Surrogate-model predictions

ML-estimated r²SCAN+rVV10 run on InSb(110)/ScPdSb(110) finished: work of separation W_sep = 1.77 J/m2
ML-estimated r²SCAN+rVV10 run on Tl(10-11)/LaPt2(111) finished: work of separation W_sep = 1.83 J/m2
ML-estimated r²SCAN+rVV10 run on P63/mmc Hf2S(10-10) on Fd-3m Si(111) (remark: this method failed a lab check: work of separation) finished: work of separation W_sep = 2.32 J/m2
ML-estimated r²SCAN+rVV10 run on Ni3S2(01-12)/Nb3S4(11-20) finished: work of separation W_sep = 1.35 J/m2
ML-estimated r²SCAN+rVV10 run on Ti9Se2(100)/RbErO2(10-14) (remark: this method failed a lab check: work of separation) finished: work of separation W_sep = 1.77 J/m2
ML-estimated r²SCAN+rVV10 run on P4/mmm PdHg(111) on Pmmn TaNi3(001) finished: work of separation W_sep = 3.34 J/m2
ML-estimated r²SCAN+rVV10 run on P4132 Nb3Al2C(110) on Pm-3m LaMg(110) finished: work of separation W_sep = 2.67 J/m2
ML-estimated r²SCAN+rVV10 run on Fm-3m Pt(111) on P-3m1 Tm2O2S(0001) (remark: this method failed a lab check: work of separation) finished: work of separation W_sep = 1.5 J/m2
ML-estimated r²SCAN+rVV10 run on MgO2H2(0001)/cubic ZrO2(111) finished: work of separation W_sep = 0.47 J/m2
ML-estimated r²SCAN+rVV10 run on FePd(001)/BeS(100) (remark: this method failed a lab check: work of separation) finished: work of separation W_sep = 2.03 J/m2
ML-estimated r²SCAN+rVV10 run on TiGe2(010)/TaN(10-10) (P-6m2) finished: work of separation W_sep = 1.39 J/m2
ML-estimated r²SCAN+rVV10 run on Mg3NF3(100)/SrCl2(111) finished: work of separation W_sep = 0.4 J/m2
ML-estimated r²SCAN+rVV10 run on MoP(0001)/YbHg(111) finished: work of separation W_sep = 2.91 J/m2
ML-estimated r²SCAN+rVV10 run on Ti5Si3(10-10)/TiB(101) finished: work of separation W_sep = 4.38 J/m2
ML-estimated r²SCAN+rVV10 run on I-42d ZnSnP2(110) on Fm-3m CaSe(100) finished: work of separation W_sep = 0.41 J/m2
ML-estimated r²SCAN+rVV10 run on LaRu2(110)/Rb2CaH4(001) (remark: this method failed a lab check: work of separation) finished: work of separation W_sep = 1.14 J/m2
ML-estimated r²SCAN+rVV10 run on Ibam V6Si5(010) on Pnma Ca2Ge(001) (remark: this method failed a lab check: work of separation) finished: work of separation W_sep = 2.07 J/m2
ML-estimated r²SCAN+rVV10 run on Li(110)/ThN(110) finished: work of separation W_sep = 1.53 J/m2
ML-estimated r²SCAN+rVV10 run on YB2(10-10)/PtCoO2(01-12) finished: work of separation W_sep = 4.11 J/m2
ML-estimated r²SCAN+rVV10 run on ZrTe(10-11)/MgH2(110) (remark: this method failed a lab check: work of separation) finished: work of separation W_sep = 1.46 J/m2
ML-estimated r²SCAN+rVV10 run on TiAlN2(110) [rock salt (100)]/KGa3(112) (remark: this method failed a lab check: work of separation) finished: work of separation W_sep = 1.04 J/m2
ML-estimated r²SCAN+rVV10 run on MnPd(110)/HfMo2(111) finished: work of separation W_sep = 4 J/m2
ML-estimated r²SCAN+rVV10 run on Ti2AlN(0001)/LaCu2(10-10) finished: work of separation W_sep = 3.75 J/m2
ML-estimated r²SCAN+rVV10 run on trigonal SiO2(10-11)/BAs(110) finished: work of separation W_sep = 1.56 J/m2
ML-estimated r²SCAN+rVV10 run on R-3m RbNdSe2(10-14) on F-43m HfPdSn(100) finished: work of separation W_sep = 1.33 J/m2
ML-estimated r²SCAN+rVV10 run on Er(10-10)/CoPt(101) finished: work of separation W_sep = 4.04 J/m2
ML-estimated r²SCAN+rVV10 run on BP(110)/SnF3(110) finished: work of separation W_sep = 1.37 J/m2
ML-estimated r²SCAN+rVV10 run on Ti3AlC2(0001)/AgBr(111) (remark: this method failed a lab check: work of separation) finished: work of separation W_sep = 2.75 J/m2
ML-estimated r²SCAN+rVV10 run on Fm-3m Pt(110) on Fm-3m LaMg3(110) finished: work of separation W_sep = 4.65 J/m2
ML-estimated r²SCAN+rVV10 run on ScAlN2(010) [wurtzite (10-10)]/BaSnF6(11-20) finished: work of separation W_sep = 1.71 J/m2
ML-estimated r²SCAN+rVV10 run on I4/mmm In(101) on P4/mbm Mo3B2(100) finished: work of separation W_sep = 3.04 J/m2
ML-estimated r²SCAN+rVV10 run on Mo(110)/Cu3Au(100) finished: work of separation W_sep = 4.54 J/m2